| Formula | Functional | Free energy of segregation to grain boundaries [eV] |
|---|---|---|
| V impurity in Al at T = 900 K | ML-r2SCAN | -0.21 |
| Sr impurity in Ti at T = 400 K | ML-r2SCAN | -0.53 |
| Mn impurity in Pt at T = 450 K | ML-r2SCAN | 0.08 |
| Pd impurity in Ir at T = 900 K | ML-r2SCAN | -0.33 |
| O impurity in Ag at T = 900 K | ML-r2SCAN | -0.32 |
| Ru impurity in Pd at T = 900 K | ML-r2SCAN | -0.16 |
| O impurity in Al at T = 900 K | ML-r2SCAN | -0.29 |
| Ni in Au at 600 K | ML-r2SCAN | -0.17 |
| In impurity in Ag at T = 800 K | ML-r2SCAN | -0.11 |
| Br impurity in Au at T = 550 K | ML-r2SCAN | -0.57 |
| Be impurity in Ti at T = 600 K | ML-r2SCAN | -0.38 |
| Nb in Ru at 600 K | ML-r2SCAN | -0.32 |
| Sb in W at 800 K | ML-r2SCAN | -1.81 |
| Mo impurity in Ni at T = 600 K | ML-r2SCAN | -0.28 |
| Pt impurity in Au at T = 900 K | ML-r2SCAN | -0.06 |
| Au impurity in Cu at T = 650 K | ML-r2SCAN | -0.33 |
| N impurity in Pd at T = 650 K | ML-r2SCAN | -0.35 |
| Nb in Ni at 650 K | ML-r2SCAN | -0.61 |
| Ca in Mo at 850 K | ML-r2SCAN | -1.44 |
| Sn dissolved in Co (hcp) at 600 K | ML-r2SCAN | -0.56 |
| Br impurity in Al at T = 800 K | ML-r2SCAN | -1.60 |
| Zr in Ru at 550 K | ML-r2SCAN | -0.65 |
| La in Ta at 750 K | ML-r2SCAN | -1.32 |
| Te impurity in Cu at T = 500 K | ML-r2SCAN | -0.96 |